These calculated values have been blurred a little, so none is exact

Task: estimate the approximate HSE06 result for a pair made of a substitutional aluminum impurity at the silicon site and a substitutional tin impurity at the silicon site in alpha-quartz SiO2.
Answer: association energy for EF at midgap (> 0 is attractive) -0.43 eV

Task: estimate the approximate HSE06 result for Y on Al's site next to a vacancy of Al in alpha-Al2O3 in R-3c (remark: the host may rearrange around Y_Al–v_Al(+3); Y_Al–v_Al can rearrange into a lower defect; v_Al(+2) can rearrange into a lower defect; the host may rearrange around v_Al(+2); v_Al can rearrange into a lower defect).
Answer: association energy for (Y_{Al}–V_{Al})³⁺ from Y_{Al}¹⁺ + V_{Al}²⁺ (> 0 is attractive) 0.53 eV

Q: What does approximate HSE06 give for interstitial F next to interstitial F in bixbyite In2O3 in Ia-3 (remark: F_i–F_i(+1) can rearrange into a lower defect; F_i–F_i can rearrange into a lower defect; F_i(+1) can rearrange into a lower defect; F_i can rearrange into a lower defect)?
A: The association energy for (F_{i}–F_{i})¹⁺ from F_{i}⁰ + F_{i}¹⁺ (> 0 is attractive) is 0 eV.

Task: estimate the approximate HSE06 result for Al on Hf's site next to Ti on Hf's site in HfZrO4 in Pc (an ordered alloy) (remark: Al_Hf–Ti_Hf can rearrange into a lower defect).
Answer: association energy for (Al_{Hf}–Ti_{Hf})³⁻ from Al_{Hf}¹⁻ + Ti_{Hf}²⁻ (> 0 is attractive) -0.13 eV

Q: What does approximate HSE06 give for an oxygen divacancy in HfSiO4 in I41/amd, No. 141?
A: The association energy for (V_{O}–V_{O})⁴⁺ from V_{O}²⁺ + V_{O}²⁺ (> 0 is attractive) is 0.99 eV.

Q: What does approximate HSE06 give for N on O's site next to interstitial F in monoclinic HfO2 in P21/c (remark: N_O–F_i(0) can rearrange into a lower defect; N_O–F_i can rearrange into a lower defect; the host may rearrange around F_i(0); F_i can rearrange into a lower defect)?
A: The association energy for neutral pair from neutral constituents (> 0 is attractive) is 2.2 eV.

Q: What does approximate r²SCAN give for migration of the S_{Si}–V_{Si} pair in Si in Fd-3m, No. 227 (diamond-cubic, neutral charge state) (remark: By r2SCAN's final energies the form with 2 unpaired electrons is 0.03 eV lower, but its own barrier failed a test; By HSE06's final energies the form with 2 unpaired electrons is 0.12 eV lower, but its own barrier failed a test)?
A: The energy barrier for three-dimensional migration is 1.9 eV.

Q: What does approximate HSE06 give for a pair made of a substitutional oxygen impurity at the nitrogen site and the aluminum vacancy in wurtzite AlN in P63mc, No. 186 (remark: v_Al can rearrange into a lower defect)?
A: The association energy for (O_{N}–V_{Al})²⁻ from O_{N}¹⁺ + V_{Al}³⁻ (> 0 is attractive) is 3.27 eV.

Task: estimate the approximate HSE06 result for a pair made of a substitutional cadmium impurity at the gallium site and the gallium vacancy in wurtzite GaN (remark: Cd_Ga–v_Ga(-4) may not be converged; Cd_Ga–v_Ga can rearrange into a lower defect).
Answer: association energy for (Cd_{Ga}–V_{Ga})⁴⁻ from Cd_{Ga}¹⁻ + V_{Ga}³⁻ (> 0 is attractive) -1.12 eV

Task: estimate the approximate HSE06 result for Si on Zr's site next to interstitial H in monoclinic ZrO2 in P21/c.
Answer: association energy for neutral pair from neutral constituents (> 0 is attractive) 0.61 eV

Task: estimate the approximate r²SCAN result for Al_{i} migration in MgO in Fm-3m, No. 225 (rock-salt, 1+ charge state).
Answer: energy barrier for three-dimensional migration 1.77 eV

Q: What does approximate HSE06 give for a pair made of a substitutional gallium impurity at the tin site and a substitutional gallium impurity at the tin site in rutile SnO2 in P42/mnm, No. 136?
A: The (0/1-) defect level above the top of the valence band is 0.48 eV.